Estimated by a model fitted to DFT

Formula & System & Functional & Remark & Result \\
\hline
α-Al2O3 & complex of Lu substituting for Al and a single Cr interstitial at nearest-neighbour separation & ML-estimated HSE06 & shallow levels aren't counted & +2/+1 thermodynamic level below the CBM 4.65 eV \\
monoclinic ZrO2 & C_Zr-Ni_Zr complex & ML-predicted HSE06 & shallow levels aren't counted & transition level below conduction band (-4/-6) 0.08 eV \\